Predictions of a model fitted to DFT for possibly hypothetical materials

W2MoMn3B4 (space group Amm2) was studied in ML-r2SCAN, where its ΔHf equals -0.41 eV atom⁻¹.
Gd₄Zr₃O₁₂ (space group P1̄, triclinic) (calculated at 300 K) was studied in ML-r2SCAN, where its lattice contribution to thermal conductivity in the isotopically pure limit equals 5.4 W m-1 K-1.
Sn substituting for Sb in BiSb₃O₉ (space group P2₁/m, monoclinic) was studied in ML-HSE06 (remark: further charges may be stable), where its transition level ε(-1/0) measured from the VBM equals 0.58 eV.
Within ML-HSE06, La2Hf2O7 (space group Fd-3m) is found to have a predicted band-gap energy of 5.99 eV.
amorphous SiO2/HfO2 with an oxide layer of 75% Ca and 25% Tc was studied in ML-r2SCAN (remark: a learned potential made the glass; this method failed a lab check; the HfO2 is largely crystalline), where its shift in threshold voltage equals -0.674 V.
Within ML-r2SCAN, a CaRu/amorphous ZrO₂ stack (remark: a learned potential made the glass) is found to have a work of adhesion Wad for rigid separation of 2.83 J/m2.
In3GaSb2As2 (space group C2/c) was studied in ML-r2SCAN+rVV10, where its G-modulus equals 27.7 GPa.
Pm-3m PdCu3(110) on C2/m AlNbO4(001) was studied in ML-r2SCAN+rVV10 (remark: this method failed a lab check), where its W_sep equals 0.97 J/m2.